Predictions of a model fitted to DFT for possibly hypothetical materials (not simulated directly):

ML-r²SCAN run on AgAl7F24 (P-1), (100) surface, from the bulk band edges finished: ionization potential = 10.2 eV